# Output of a DFT surrogate for known or invented materials (not simulated directly)

[ML-r2SCAN+U] Cu3Al2Si3O12 (Ia-3d): valence-band separation Ev1 − Ev2 within the VBM spin channel = 0.00 eV
[ML-r2SCAN+U] Sr2Cr2O7 (P-1): valence-band separation Ev1 − Ev2 within the VBM spin channel = 0.01 eV
[ML-r²SCAN] PdIrSrF₈ (Cmc2₁): valence-band separation Ev1 − Ev2 within the VBM spin channel = 0.01 eV
[ML-r2SCAN+rVV10] PuIn₂Cl₄F₂ (C2/m): valence-band separation Ev1 − Ev2 within the VBM spin channel = 0.19 eV
[ML-r2SCAN+U] IrPtRbF₆ (Imma): valence-band separation Ev1 − Ev2 within the VBM spin channel = 0.09 eV
[ML-r²SCAN] CuCdRuO4 (Cm): valence-band separation Ev1 − Ev2 within the VBM spin channel = 0.17 eV
[ML-r²SCAN] Mn₂CuLiO₆ (Cm): valence-band separation Ev1 − Ev2 within the VBM spin channel = 0.22 eV
[ML-r²SCAN] Nb₃TiCu₃O₁₁ (R3̄c): valence-band separation Ev1 − Ev2 within the VBM spin channel = 0.00 eV
[ML-r²SCAN] CuCaBaF₆ (Imma): valence-band separation Ev1 − Ev2 within the VBM spin channel = 0.37 eV
[ML-r2SCAN+U] HfCoTeO₆ (P3̄1c): valence-band separation Ev1 − Ev2 within the VBM spin channel = 0.00 eV
[ML-r2SCAN+U] BaIn2Co4Ge3O14 (P-1): valence-band separation Ev1 − Ev2 within the VBM spin channel = 0.01 eV
[ML-r²SCAN] Ce3C2S8Br (C2/c): valence-band separation Ev1 − Ev2 within the VBM spin channel = 0.00 eV
[ML-r2SCAN+U] NiTi(AsS4)2 (R3): valence-band separation Ev1 − Ev2 within the VBM spin channel = 0.06 eV
[ML-r²SCAN] CsSr2NpO5 (Immm): valence-band separation Ev1 − Ev2 within the VBM spin channel = 0.42 eV
[ML-r2SCAN+U] Cr₂BiPbBr₈ (P1̄): valence-band separation Ev1 − Ev2 within the VBM spin channel = 0.16 eV
[ML-r2SCAN+U] Sr4CoSO8 (Cmmm): valence-band separation Ev1 − Ev2 within the VBM spin channel = 0.10 eV
[ML-r2SCAN+U] NiCr₂Sc₃GdSeO₁₄ (P1̄): valence-band separation Ev1 − Ev2 within the VBM spin channel = 0.08 eV
[ML-r²SCAN] CdRuF6 (R-3m): valence-band separation Ev1 − Ev2 within the VBM spin channel = 0.77 eV
[ML-r2SCAN+U] SnCo₂Sr₂Na₆F₂₀ (Cm): valence-band separation Ev1 − Ev2 within the VBM spin channel = 0.03 eV
[ML-r2SCAN+U] FeKSbCl₆ (P1): valence-band separation Ev1 − Ev2 within the VBM spin channel = 0.60 eV
[ML-r2SCAN+U] W₃MnSr₄O₁₂ (P2/m): valence-band separation Ev1 − Ev2 within the VBM spin channel = 0.04 eV
[ML-r2SCAN+U+rVV10] MnHgCs₂Cl₆ (Cm): valence-band separation Ev1 − Ev2 within the VBM spin channel = 0.34 eV
[ML-r2SCAN+U] KCrHF6 (P1): valence-band separation Ev1 − Ev2 within the VBM spin channel = 0.07 eV
[ML-r²SCAN] ReLi₂Na₂O₄ (C2/m): valence-band separation Ev1 − Ev2 within the VBM spin channel = 0.16 eV